Estimates, from a fitted model

Columns: ML-estimated energy gap [electronvolts]; ML-estimated melting point [kelvin]; ML-estimated Debye temperature [kelvin]
CsIn0.93Sn0.07O2 (R-3m) is 3.4 1519 258
Sr2CrGe2S7 (P-421m) is 2.1 1326 277
Bi2Te0.7Se2.3 is 0.27 945 176
ordered In0.5Ga0.5AgS2 is 2.2 1236 229
Gd2Na2S9Sb2 is 1.8 1074 235
Li2AgBi0.76Sb0.24F6 is 3.8 791 279
Al4GeTe7 is 1.6 1080 190
SrGa2S4 is 4.0 1394 290
Ca0.9Sn0.1Se6 (Pm-3m) is 1.5 707 170
NdOI is 4.5 1691 203
PdHg3S2F4 is 2.4 812 162
Nd1.18Bi0.82Se3 is 0.63 1524 206
CuGa0.57In0.43Se2 is 1.3 1250 243
V2NaPS10 is 1.4 790 235
Be0.95Cd0.05S is 4.3 2102 617
Sr1.67La0.33FeSbO6 is 2.2 1836 481